{"compound": "BaSr3Sn2", "space_group": "Pmc21", "system": "at 300 K", "method": "ML-DFT-r2SCAN", "thermal-conductivity-weighted median phonon lifetime [ps]": 8.2}
{"compound": "LiF", "space_group": "Fm-3m", "system": "at 300 K", "method": "ML-DFT-r2SCAN", "thermal-conductivity-weighted median phonon lifetime [ps]": 2.80}
{"compound": "double perovskite OsInSr2O6", "system": "300 K", "method": "ML-DFT-r2SCAN", "thermal-conductivity-weighted median phonon lifetime [ps]": 8.7}
{"compound": "rhombohedral YAgO2", "space_group": "R-3m", "system": "300 K", "method": "ML-DFT-r2SCAN", "thermal-conductivity-weighted median phonon lifetime [ps]": 17.5}
{"compound": "Ba7Ca8La7Be3As7O46", "space_group": "Pm", "system": "at 300 K", "method": "ML-DFT-r2SCAN", "thermal-conductivity-weighted median phonon lifetime [ps]": 7.0}
{"compound": "triclinic Pr4O7", "space_group": "P-1", "system": "300 K", "method": "ML-DFT-r2SCAN", "thermal-conductivity-weighted median phonon lifetime [ps]": 10.1}
{"compound": "triclinic scandium thiophosphate", "space_group": "P-1", "system": "300 K", "method": "ML-r2SCAN+rVV10", "thermal-conductivity-weighted median phonon lifetime [ps]": 11.5}
{"compound": "CaGeRuO5", "space_group": "C2/c", "system": "at 300 K", "method": "ML-DFT-r2SCAN", "thermal-conductivity-weighted median phonon lifetime [ps]": 4.06}
{"compound": "tetragonal TaVSr2O6", "space_group": "I4/mmm", "system": "300 K", "method": "ML-r2SCAN+U", "thermal-conductivity-weighted median phonon lifetime [ps]": 4.03}
{"compound": "orthorhombic UPr2S5", "space_group": "Pnma", "system": "300 K", "method": "ML-DFT-r2SCAN", "thermal-conductivity-weighted median phonon lifetime [ps]": 14.6}
{"compound": "tetragonal AuFrCl3", "space_group": "I4/mmm", "system": "300 K", "method": "ML-r2SCAN+rVV10", "thermal-conductivity-weighted median phonon lifetime [ps]": 4.3}
{"compound": "monoclinic TmSrN2", "space_group": "C2/m", "system": "300 K", "method": "ML-DFT-r2SCAN", "thermal-conductivity-weighted median phonon lifetime [ps]": 13.1}
{"compound": "tetragonal Cd2GeSiAs4", "space_group": "I-4", "system": "300 K", "method": "ML-r2SCAN+rVV10", "thermal-conductivity-weighted median phonon lifetime [ps]": 82}
{"compound": "tetragonal SnNi5Ga4MnO14", "space_group": "I4mm", "system": "300 K", "method": "ML-r2SCAN+U", "thermal-conductivity-weighted median phonon lifetime [ps]": 28.8}
{"compound": "Cu2MnGeSe4", "space_group": "I-42m", "system": "at 300 K", "method": "ML-DFT-r2SCAN", "thermal-conductivity-weighted median phonon lifetime [ps]": 50}
{"compound": "orthorhombic Cu4Mn3Ti3O16", "space_group": "C2221", "system": "300 K", "method": "ML-r2SCAN+U", "thermal-conductivity-weighted median phonon lifetime [ps]": 12.0}
{"compound": "rhombohedral GaAuF6", "space_group": "R-3", "system": "300 K", "method": "ML-DFT-r2SCAN", "thermal-conductivity-weighted median phonon lifetime [ps]": 11.5}
{"compound": "tetragonal CoSr2S2O7", "space_group": "P-421m", "system": "300 K", "method": "ML-r2SCAN+U", "thermal-conductivity-weighted median phonon lifetime [ps]": 4.6}
{"compound": "monoclinic Zn3Si6BN11", "space_group": "C2/c", "system": "300 K", "method": "ML-DFT-r2SCAN", "thermal-conductivity-weighted median phonon lifetime [ps]": 45}
{"compound": "triclinic V2Zn2CuO8", "space_group": "P-1", "system": "300 K", "method": "ML-r2SCAN+U", "thermal-conductivity-weighted median phonon lifetime [ps]": 9.7}
{"compound": "orthorhombic PbNiF4", "space_group": "Cmmm", "system": "300 K", "method": "ML-r2SCAN+U", "thermal-conductivity-weighted median phonon lifetime [ps]": 2.23}
{"compound": "La8Cu7O19", "space_group": "C2/c", "system": "at 300 K", "method": "ML-DFT-r2SCAN", "thermal-conductivity-weighted median phonon lifetime [ps]": 5.5}
{"compound": "orthorhombic RuNd3O7", "space_group": "Amm2", "system": "300 K", "method": "ML-DFT-r2SCAN", "thermal-conductivity-weighted median phonon lifetime [ps]": 5.3}
{"compound": "trigonal Sr3Si6O9N4", "space_group": "P3", "system": "300 K", "method": "ML-DFT-r2SCAN", "thermal-conductivity-weighted median phonon lifetime [ps]": 5.3}
{"compound": "rhombohedral PuLiRbO3", "space_group": "R3m", "system": "300 K", "method": "ML-r2SCAN+U", "thermal-conductivity-weighted median phonon lifetime [ps]": 9.4}
{"compound": "tetragonal Mg4CsSb3", "space_group": "P4/mmm", "system": "300 K", "method": "ML-DFT-r2SCAN", "thermal-conductivity-weighted median phonon lifetime [ps]": 9.0}
{"compound": "tetragonal Ba4CsAs3", "space_group": "P4/mmm", "system": "300 K", "method": "ML-DFT-r2SCAN", "thermal-conductivity-weighted median phonon lifetime [ps]": 4.7}
{"compound": "monoclinic Ni5SiO7", "space_group": "C2", "system": "300 K", "method": "ML-DFT-r2SCAN", "thermal-conductivity-weighted median phonon lifetime [ps]": 17.7}
{"compound": "orthorhombic Zr7GeTe7As8", "space_group": "Pnnm", "system": "300 K", "method": "ML-r2SCAN+rVV10", "thermal-conductivity-weighted median phonon lifetime [ps]": 17.3}
{"compound": "hexagonal InBaAsO", "space_group": "P63mc", "system": "300 K", "method": "ML-DFT-r2SCAN", "thermal-conductivity-weighted median phonon lifetime [ps]": 14.9}
{"compound": "cubic Cr4MnMgTe8", "space_group": "F-43m", "system": "300 K", "method": "ML-r2SCAN+rVV10", "thermal-conductivity-weighted median phonon lifetime [ps]": 60}